ML-r2SCAN+rVV10 gives amorphous Hf72Ir15Ta13 oxide (remark: a learned potential made the glass) a density of 9.15 g/cm³.

ML-r2SCAN gives the (100) facet of Ag<sub>47</sub>AlS<sub>24</sub> (Amm2) a surface energy of 0.34 J/m2.